According to ML-r2SCAN, Y4Hf3O12 (#2) has a static dielectric constant κ of 16.7.
According to ML-r2SCAN with HSE06 band edges, Co on Zr's site in Zr3GeO8 (I-42m) (in the growth that favours it most) (remark: further charges may be stable) has a formation energy (E_F = E_g/2) of 0.80 eV.
According to ML-r2SCAN with HSE06's shift, a-Pb0.8Si0.2O1.2 (remark: a learned potential made the glass; this method failed a lab check) has an estimated E_Tauc of 3.04 eV.
According to ML-PBEsol, a SrRh2B2(001) slab (#70) has an E_vac − E_F of 3.05 eV.